These calculated values have been blurred a little, so none is exact

crystal; symmetry; system; functional; remark; result
β-Ga2O3; C2/m; Hf on Ga's site next to Zn on Ga's site; approximate HSE06; -; transition level above valence band (+1/0) 0.29 eV
β-N4Si3; -; B–Mg defect pair (BSi–MgSi); approximate HSE06; -; transition level above valence band (-2/-3) 2.92 eV
4H-CSi; -; Mg–C defect pair (Mg_Si–C_i); approximate HSE06; "Mg_Si–C_i(+2) can rearrange into a lower defect; Mg_Si–C_i can rearrange into a lower defect"; transition level above valence band (+2/+1) 0.63 eV
cubic AsGa; -; C–Cu defect pair (CAs–CuGa); approximate HSE06; C_As–Cu_Ga(0) may not be converged; transition level above valence band (0/-1) 0.36 eV
ferroelectric orthorhombic HfO2; -; Ta–H defect pair (Ta_Hf–H_i); approximate HSE06; -; transition level above valence band (-1/-2) 5.12 eV
HfZrO4; Pc; La on Zr's site next to Y on Hf's site, an ordered alloy; approximate HSE06; -; transition level above valence band (0/-2) 1.14 eV
monoclinic ZrO2; P21/c; Mg on Zr's site next to Mg on Zr's site; approximate HSE06; the host may rearrange around Mg_Zr–Mg_Zr(-1); transition level above valence band (-1/-2) 1.54 eV
MgO; Fm-3m; Ti–vacancy defect pair (TiMg–VMg); approximate HSE06; -; transition level above valence band (0/-1) 4.32 eV